Formula & Space group & Functional & Bulk modulus B [GPa] \\
\hline
orthorhombic IrOsSbGaSeS & Pca2$_1$ & ML-r2SCAN+rVV10 & 154 \\
rhombohedral CaIrPd$_2$Ga$_4$ & R$\bar{3}$m & ML-DFT (r2SCAN) & 91 \\
Nd2YIn3O9 & P63cm & ML-r2SCAN+rVV10 & 157 \\
monoclinic AlGa$_2$Fe$_4$B$_6$ & C2 & ML-DFT (r2SCAN) & 188 \\
Ho2Re2C3 & C2/m & ML-DFT (r2SCAN) & 185 \\
MgIn & Pm-3m & ML-DFT-PBEsol & 46.7 \\
monoclinic Na$_2$Pa$_2$Ta$_2$O$_{11}$ & C2/c & ML-DFT (r2SCAN) & 114 \\
La7Mn4As5Ru2 & P2 & ML-DFT (r2SCAN) & 72 \\
monoclinic VAl$_3$ & C2/m & ML-DFT (r2SCAN) & 126 \\
orthorhombic CaAuZnGa$_2$ & Imm2 & ML-DFT (r2SCAN) & 74 \\
rhombohedral Th$_2$NiZn & R3m & ML-r2SCAN+rVV10 & 80 \\
rhombohedral Sr$_3$TbRhO$_6$ & R$\bar{3}$c & ML-DFT (r2SCAN) & 118 \\
CaIrGe & P63/mmc & ML-DFT (r2SCAN) & 92 \\
Dy2Rh3Si & R-3m & ML-DFT (r2SCAN) & 160 \\
Ag4CdFe2ZrO8 & P1 & ML-DFT (r2SCAN) & 118 \\
cubic FeSc$_4$O$_7$ & P2$_1$3 & ML-r2SCAN+U & 171 \\